According to ML-DFT-r2SCAN, PbMoF6 (P-1) has an atomic volume of 15.6 A^3/atom. According to ML-DFT-r2SCAN, Pb2LaRuO6 (C2/m) has an atomic volume of 14.7 A^3/atom.